BaVOF5 (space group P2_1)
functional: ML-HSE
electronic permittivity: 2.5

Nd3CdAlS7 (space group P63)
functional: ML-HSE
electronic permittivity: 6.2

Zr3O3N2 (space group C2/c)
functional: ML-HSE
electronic permittivity: 5.1

Cs3BiO3 (space group P2_13)
functional: ML-r²SCAN
electronic permittivity by r2SCAN: 3.3